ML estimates for materials that may not exist (not simulated directly):

With ML-HSE, we obtain for a Cu-for-Nb substitution in Ca2LaNbO6 in #7 (remark: further charges may be stable) a transition level above valence band (0/-1) of 1.1 eV. With ML-r²SCAN, we obtain for Cd and As on each other's sites in Ca7Cd7Ag3Te2As10 in P63mc (charge: 0) an energy to exchange two nearby atoms of 1.2 eV. With ML-r2SCAN+rVV10, we obtain for an antiperovskite Sr3BiN(110)/trigonal HfSe2(0001) stack (remark: this method failed a lab check) a work of separation of 0.8 J/m². With ML-r²SCAN, we obtain for the Zr3SiN (170) surface in #63 a work function of 3.6 eV. Calculations on La3BiN in P31m with ML-r2SCAN+rVV10 yield a bulk modulus of 55 GPa. Calculations on Mg3ZrZn4Ni2Pd6 in #63 with ML-r²SCAN yield a bulk modulus of 132 GPa. With ML-r2SCAN+rVV10, we obtain for CuPtCl6 in #12 a hole mass of 4 m_e. Calculations on Si5Ag6Ge3Te17 in #6 with ML-r²SCAN yield a bulk modulus of 25 GPa. Calculations on Al14B2S7N24F in #36 with ML-r2SCAN+rVV10 yield a bulk modulus of 125 GPa. With ML-DD-RSH-CAM, we obtain for Sb on Ge's site in PdGeS3 in C2/m (remark: further charges may be stable) a transition level above valence band (+1/0) of 1.8 eV. With ML-HSE, we obtain for TaMnSe4 in P-6m2 a predicted band gap of 0.0 eV. Calculations on a substitutional B atom in diamond (C) (at the chemical potential limit most favorable to the defect) with ML-r2SCAN with HSE06 band edges (remark: further charges may be stable) yield a formation energy with Fermi level in mid gap of 0.9 eV. With ML-r2SCAN with HSE06 band edges, we obtain for a S-for-F substitution in LiTaF6 in #148 (remark: further charges may be stable) a transition level above valence band (+1/0) of 4.1 eV. Calculations on the crystalline Zr3HfC4/a-Al2O3 interface with ML-r²SCAN (remark: a learned potential made the glass; this method failed a lab check) yield an effective work function of 4.5 eV. With ML-r²SCAN, we obtain for the (001) surface of KCd2 in Imma a work function of 2.2 eV. With ML-r²SCAN, we obtain for Ir3Mn4Sb in #123 a shear modulus of 77 GPa. With ML-r2SCAN with HSE06 band edges, we obtain for Nb6C5 in contact with Si(110), with segregated P (remark: this method failed a lab check) an electron barrier of 0.3 eV. With ML-r2SCAN with HSE06's shift, we obtain for amorphous La38Zr31Hf23Nb8 oxide (remark: a learned potential made the glass; this method failed a lab check) a predicted Tauc gap of 4.8 eV. With ML-r2SCAN+rVV10, we obtain for the (10-11) surface of Co2SbTe2 in P63/mmc a surface energy of 0.8 J/m². With an ML model of a dielectric-dependent hybrid with spin–orbit coupling, we obtain for PbSn0.5Ti0.5O3/KNbO3 on KTa0.5Nb0.5O3(001) (remark: this method failed a lab check) a hole barrier from the first layer into the second of 0.7 eV. Calculations on amorphous Ga35Ge35S8Te22 with ML-r2SCAN with HSE06's shift (remark: a learned potential made the glass; this method failed a lab check) yield a predicted Tauc gap of 0.7 eV. With ML-r2SCAN+rVV10, we obtain for Cr(110) on NiSi(210) (remark: this method failed a lab check) a work of separation of 3.8 J/m². With ML-r2SCAN+U, we obtain for MgMn(GeO3)2 in R-3 a shear modulus of 78 GPa. With ML-r²SCAN, we obtain for Sm8SbP7Au4 in P-3m1 a resistivity at 300 K of 56 μΩ cm.